Compound; Space group; System; Method; Remark; Result
AlSb(110) on a KPrTe2(10-11) substrate; -; -; ML-r²SCAN+rVV10 with HSE06 band edges; 4f levels left out; conduction offset (film less substrate) 0.45 eV
KH2SeI; Pmma; -; ML-r²SCAN with spin–orbit coupling; -; conduction spin splitting 0.0 meV
nitronium hexafluoroantimonate; C2/m; -; ML-r²SCAN with spin–orbit coupling; -; valence spin splitting 0.00 meV
W2Ti13O32; C2; -; ML-r²SCAN+rVV10 and r²SCAN; -; strongest infrared line 282 cm-1
CuCdBe2AlTe5; P1; -; ML-r²SCAN+rVV10; -; predicted least direct gap 2.10 eV
4H SiC(0001)A grown on UN2(111); -; -; ML-r²SCAN+rVV10; -; shortest distance across 1.70 Å
Pd3CuSe6; R3; -; ML-r2SCAN; -; interband ε2 (2 eV) 23.6
CdNa2Ge2S6; P-1; -; ML-HSE06; -; refractive index 2.08
Ag2BInSe4; I-4; Ag on the B site (Ag_{B}); ML-r²SCAN+rVV10 with HSE06 band edges; further charges may be stable; transition level below conduction band (0/-1) 1.10 eV
CrNi2B2; I4/mmm; -; ML-r2SCAN; -; absorption of a small sphere in water (700 to 1350 nm) 4.38 μm²/μm³
Ag4SbTe5; I4/m; -; ML-r²SCAN+rVV10; -; resistivity times mean free path along worst axis 18.9 ×10⁻¹⁶ Ω m²
La3MgInSi4Ag2; Immm; -; ML-r2SCAN; -; highest plasma frequency 2.56 eV
Sc3Au4Si4; Immm; -; ML-r2SCAN; -; elastic constant (C11) 199 GPa
Mg2AuPt3; P63/mmc; -; ML-r2SCAN; -; reflectance (633 nm) 60.1 %
KCdSbS3; C2/c; -; ML-r²SCAN+rVV10 and r²SCAN; -; electron polaron binding 56 meV
C18H12Cl2S4; P21/c; -; ML-r²SCAN+rVV10 shifted to the HSE06 gap; -; birefringence at 589 nm 0.78